SrTa9InO25 [P3] was studied in ML-r²SCAN, where its effective mass (holes) equals 7.1 m_e.
Within ML-r²SCAN, Zn₂NiCa [Cmcm, no. 63] is found to have a bulk resistivity at room temperature of 17.3 uOhm cm.
Sr2YMg2 [R-3m] was studied in ML-r²SCAN, where its formation energy per atom equals 0.03 eV atom⁻¹.
Paired Cs-on-V and V-on-Cs antisites in VCsN₃ [R3̄, no. 148] (charge: 0) was studied in ML-r²SCAN, where its formation energy of a close antisite pair equals 5.38 eV.
Ru₉AgMn₂Ti₁₂ [P3̄m1, no. 164] was studied in ML-r²SCAN, where its predicted E_gap equals 0.00 eV.
amorphous (HfO₂)₀.₇₃₃(La₂O₃)₀.₁₆₃(TeO₂)₀.₁₀₅ was studied in ML-r²SCAN (remark: a learned potential made the glass), where its static dielectric constant ε0 equals 20.4.
Within ML-r²SCAN, Pt₂PdB [Cmcm, no. 63] is found to have a formation energy per atom of -0.25 eV atom⁻¹.
Within an ML model of a learned potential, amorphous (SiO₂)₀.₈₄₆(La₂O₃)₀.₀₉₉(MgO)₀.₀₅₅ is found to have a density of 3.00 g/cm^3.
Within ML-r²SCAN, ZnSc₂B₆ [R3̄m, no. 166] is found to have a formation energy per atom of -0.57 eV atom⁻¹.
Within ML-r²SCAN, Sn2O(SeO4) [C2/m] is found to have a static dielectric constant κ of 18.6.
Within ML-r2SCAN+rVV10, amorphous (SiO₂)₀.₇₈₈(B₂O₃)₀.₁₀₉(Y₂O₃)₀.₀₇₃(Al₂O₃)₀.₀₃ (remark: a learned potential made the glass) is found to have a density of 2.58 g/cm^3.
Ga vacancy in AgCd2GaSe4 [I-42m] was studied in ML-HSE06 (remark: further charges may be stable), where its (0/-1) level relative to the valence band maximum equals 0.76 eV.
C₅H₉GdN₂O₈ [C222₁, no. 20] was studied in ML-r2SCAN+rVV10, where its formation energy per atom equals -1.10 eV atom⁻¹.
TbNi3Ge2 [Fmm2] was studied in ML-r2SCAN, quasi-harmonic to first order, where its average linear CTE at 300 K (r2SCAN) equals 12.4 10⁻⁶/K.
Within ML-r2SCAN+rVV10 with HSE06 band edges, P-3m1 CaI2(0001) on R-3 CaPdF6(10-11), fit 2 is found to have a hole barrier from CaI₂ into CaPdF₆ of 2.73 eV.
Within ML-HSE06, MnCoNiLi₃O₆ [C2, no. 5] is found to have a predicted E_gap of 3.30 eV.
Within ML-HSE06 + spin-orbit coupling, the junction between Ga₀.₈₁₂₅In₀.₁₈₇₅Sb and InSb₀.₃₁₂₅P₀.₆₈₇₅ grown on AlAs(001) (remark: this method failed a lab check) is found to have an electron barrier from In₀.₁₈₇₅Ga₀.₈₁₂₅Sb into InP₀.₆₈₇₅Sb₀.₃₁₂₅ of -0.28 eV.
the FeNbHf(130) surface [Imma, no. 74] was studied in ML-RPBE, where its nitrogen adsorption energy calculated with the RPBE functional equals -2.68 eV.
Within ML-r2SCAN+rVV10 with HSE06 band edges, I4/mmm Mn3Ga(001) on F-43m InSb(110) (remark: this method failed a lab check) is found to have a φBn of -0.28 eV.
ScAs₃Se₆ [C2/c, no. 15] was studied in ML-r²SCAN, where its effective mass (holes) equals 0.90 m_e.
Within ML-r2SCAN+rVV10 with HSE06 band edges, the single-layer WS₂/ZrSiSe interface (remark: this method failed a lab check) is found to have a φBn of 1.16 eV.
Cr₃Bi₂O₁₂ [C2/c, no. 15] was studied in ML-r2SCAN+rVV10, where its formation energy per atom equals -1.70 eV atom⁻¹.
Within ML-r²SCAN, Sc₂SnSe₃ [Immm, no. 71] is found to have a bulk modulus K of 62 GPa.
RuO₂ (110) with a Pb (001) overlayer was studied in ML-r2SCAN+rVV10 (remark: this method failed a lab check), where its W_sep equals 1.51 J m-2.
A neutral Hg vacancy in Cu2HgSnS4 [Pmn21] (Hg-rich) was studied in ML-r²SCAN, where its defect formation enthalpy ΔHf equals 0.95 eV.
BaCdSe2O6 [I4mm] was studied in ML-HSE06, where its predicted E_gap equals 5.03 eV.
Within ML-r2SCAN+rVV10, amorphous (SiO₂)₀.₇₆₁(GeO₂)₀.₂₂₃(P₂O₅)₀.₀₁₅ (remark: a learned potential made the glass) is found to have a density of 2.56 g/cm^3.
the Ru₅Ta₉(010) surface [Cmmm, no. 65] was studied in ML-r²SCAN, where its workfunction equals 4.56 eV.
Within ML-r2SCAN, quasi-harmonic to first order, OsHo₃O₇ [C222₁, no. 20] is found to have an average linear CTE at 300 K (r2SCAN) of 4.6 10⁻⁶/K.
Within ML-r2SCAN+rVV10, BiZn₂Sb₃ [P4₁, no. 76] is found to have a formation energy per atom of -0.01 eV atom⁻¹.
Within ML-r2SCAN+rVV10, monolayer SnS on Ca2N is found to have a work of separation without relaxation of 2.32 J m-2.
the rubidium niobate(100) surface [Amm2, no. 38] was studied in ML-r²SCAN, where its r²SCAN adsorption energy of NH₃ equals -0.89 eV.